Predictions of a model fitted to DFT.

Formula, Space group, System, Theory, Remark, Transition level above valence band (0/-1) [eV]
MgSiAsP, No. 24, As vacancy defect, ML-r²SCAN with HSE06 band edges, further charges may be stable, 1.17
ZnAs2, No. 14, O substituting for As, ML-r²SCAN with HSE06 band edges, further charges may be stable, 0.35
AgInGeTe4, I-4, Ag vacancy, ML-DD-RSH-CAM, further charges may be stable, 0.00
La2(SeO3)3, Pnma, Mg on La's site, ML-r²SCAN with HSE06 band edges, further charges may be stable, 1.18
X1 phase Y2SiO5, -, O vacancy defect, ML-r²SCAN with HSE06 band edges, further charges may be stable, 5.92
AlCu2BSe4, No. 82, N substituting for Se, ML-DD-RSH-CAM, further charges may be stable, 0.46
Rh4Bi2TaZr2O15, No. 1, Mn substituting for Bi, ML-r²SCAN with HSE06 band edges, further charges may be stable, 0.92
α-CdP2, -, N substituting for P, ML-r²SCAN with HSE06 band edges, further charges may be stable, 1.83
SnSiO4, I-4, Sn vacancy, ML-DFT-HSE06, further charges may be stable, 3.09
H7TaO6, No. 146, Ti substituting for Ta, ML-r²SCAN with HSE06 band edges, further charges may be stable, 1.69
In2Sc4O9, No. 165, Cu substituting for Sc, ML-DFT-HSE06, further charges may be stable, 1.90
Ga8Gd16O35, No. 100, Bi substituting for Gd, ML-r²SCAN with HSE06 band edges, further charges may be stable, 2.48
ZnSiAsP, I212121, Ga on Si's site, ML-DD-RSH-CAM, further charges may be stable, 0.02
BaHfAs2O8, No. 12, N substituting for O, ML-DFT-HSE06, further charges may be stable, 2.65
Mg2P2O7, No. 14, native P interstitial, ML-r²SCAN with HSE06 band edges, further charges may be stable, 4.65
ordered Ga0.5Al0.5P, No. 160, Cr substituting for Ga, ML-r²SCAN with HSE06 band edges, further charges may be stable, 1.39
TiMn2O4, No. 8, Mn vacancy defect, ML-r²SCAN with HSE06 band edges, further charges may be stable, 0.83
LuTaO4, P2/c, W on Ta's site, ML-DD-RSH-CAM, further charges may be stable, 5.15
Mg2HgTe3, No. 36, Ag substituting for Hg, ML-DD-RSH-CAM, further charges may be stable, 0.47
NbAlO4, No. 12, Mg substituting for Al, ML-r²SCAN with HSE06 band edges, further charges may be stable, 1.10
CH10GaFN2O6P2, Cmcm, F vacancy, ML-DFT-HSE06, further charges may be stable, 5.48
MoPbO4, No. 88, Cl substituting for O, ML-r²SCAN with HSE06 band edges, further charges may be stable, 3.56
AgCuAl2Te4, I-42m, Mg on Al's site, ML-r²SCAN+rVV10 with HSE06 band edges, further charges may be stable, 0.06
Sr6Pd5O15, C2, F on O's site, ML-r²SCAN with HSE06 band edges, further charges may be stable, 1.59